Surrogate-model predictions

HfO2 (Pca21), Cu–Se complex (Cu_i–Se_O)
functional: surrogate HSE
remark: shallow levels aren't counted
(6+/4+) thermodynamic transition level above the valence band edge: 0.64 eV